According to ML-r2SCAN meta-GGA, the (10$\bar{1}$) monoclinic Na1 Te8 Ti4 surface in Cm has a surface formation energy of 0.15 J/m².